Formula & Space group & System & Functional & Remark & Result \\
\hline
trigonal Mg2GeO4 (magnesium orthogermanate) & P-3m1 & - & ML-r2SCAN+U & without LO-TO splitting & highest phonon wavenumber at q = 0 (without LO–TO splitting) 844 1/cm \\
cubic Mg3Nb3In2BiO15 & I-43m & In_Bi + Bi_In antisite pair, charge: 0 & ML-r²SCAN & - & ΔE for site exchange of a nearby atom pair 1.0 eV \\
Cd2Sm3IrS8 & Imma & (010) surface & an ML model of the study of adsorption in HSE06+D4 (starting from r2SCAN's structures) & - & H adsorption energy (HSE06+D4) 0.0 eV \\
As56S44 glass & - & - & ML-r2SCAN with HSE06's shift & a learned potential made the glass; this method failed a lab check & predicted band gap energy by the Tauc method 1.6 eV \\
hexagonal Lu3O4 & P63/m & - & ML-r²SCAN & - & incompressibility 127 GPa \\
monoclinic Cr2Ti2O7 & C2/m & - & ML-r2SCAN+U & - & predicted energy gap 2.5 eV \\
monoclinic C12H6TlN4O2S (001) & P21/m & - & ML-r2SCAN+rVV10 & - & surface energy γ 0.2 J m⁻² \\
rhombohedral Pb3CuIr2 & R-3m & - & ML-r²SCAN & - & shear modulus μ 34 GPa \\
amorphous Sn81Zn12Fe7 oxide & - & - & ML-r2SCAN+rVV10 & a learned potential made the glass & modulus of elasticity in tension 125 GPa \\
triclinic Be4Al3Si (01-1) & P-1 & - & ML-RPBE & - & DFT-RPBE adsorption energy E_ads of N -1.2 eV \\
tetragonal Nb4MnRh5 & P4/mmm & - & ML-r2SCAN, quasi-harmonic to first order & - & mean linear thermal expansion coefficient at 300 K from r2SCAN 8 10⁻⁶/K \\
triclinic Gd2In6IrAu2 (-111) & P1 & - & ML-r²SCAN & - & electron work function 4.0 eV \\
tetragonal CeSb2S6 & P42/m & - & ML-r2SCAN+rVV10 & - & effective mass of electrons 20 m_e \\
orthorhombic LaBO3 (lanthanum borate) & Pnma & La self-interstitial & ML-HSE06 & further charges may be stable & acceptor level (0/-1) above Ev 5.3 eV \\
tetragonal BaS3 (barium trisulfide) & P-421m & (101) surface plane, from the bulk band edges & ML-HSE06 & - & ionisation energy 5.1 eV \\
amorphous B34As22Ga7S37 & - & - & ML-r2SCAN+rVV10 & a learned potential made the glass & modulus of elasticity in tension 49 GPa \\